Surrogate-model predictions

ML-estimated r2SCAN+rVV10 predicts that fcc platinum(110) on PbFCl-type barium hydride bromide (001) (remark: this method failed a lab check: work of separation) has an ideal work of separation of 0.87 J m-2. ML-estimated r2SCAN+rVV10 predicts that α-V$_{3}$S(100) on hexagonal technetium(10$\bar{1}$0) has an ideal work of separation of 4.39 J m-2. ML-estimated r2SCAN+rVV10 predicts that CsCl-type SmRh(111) on fcc nickel(111) has an ideal work of separation of 3.35 J m-2. ML-estimated r2SCAN+rVV10 gives Pm-3n Mo3Ge(100) on P63/mmc AlTi4N3(0001) an ideal work of separation of 4.92 J m-2. ML-estimated r2SCAN+rVV10 gives orthorhombic lanthanum gallate (100) on monoclinic lanthanum tantalate (001) an ideal work of separation of 1.74 J m-2. ML-estimated r2SCAN+rVV10 predicts that Im-3m Li(100) on Cmcm YGe(111) has an ideal work of separation of 1.28 J m-2. ML-estimated r2SCAN+rVV10 gives P63/mmc Ta2AlC(0001) on Pnma CaH2(001) (remark: this method failed a lab check: work of separation) an ideal work of separation of 1.76 J m-2. ML-estimated r2SCAN+rVV10 gives hexagonal tungsten carbide (10$\bar{1}$0) on cubic indium antimonide (110) (remark: this method failed a lab check: work of separation) an ideal work of separation of 1.28 J m-2. ML-estimated r2SCAN+rVV10 gives tetragonal niobium arsenide (101) on hexagonal rhenium(10$\bar{1}$0) an ideal work of separation of 4.07 J m-2. ML-estimated r2SCAN+rVV10 gives rhombohedral arsenic(0001) on cubic scandium monoselenide (100) an ideal work of separation of 0.61 J m-2. ML-estimated r2SCAN+rVV10 predicts that P63/mmc Pt2B(10-10) on P63/mmc NiAs(10-11) has an ideal work of separation of 2.48 J m-2. ML-estimated r2SCAN+rVV10 predicts that trigonal thulium oxysulfide (01$\bar{1}$1) on tetragonal germanium dioxide (100) has an ideal work of separation of 0.77 J m-2.